Learned estimates of DFT results for materials that may not exist (not first-principles results)

ML-HSE06 with spin–orbit coupling gives In0.3125Ga0.6875As0.3125Sb0.6875/AlSb0.6875As0.3125 on AlSb(110) (remark: this method failed a lab check) a valence band lineup (In0.3125Ga0.6875As0.3125Sb0.6875 measured from AlAs0.3125Sb0.6875) of 0.40 eV.

ML-r2SCAN predicts that a single strontium impurity atom in face-centered cubic tungsten has a solution energy referenced to the solute's elemental chemical potential of 6.44 eV.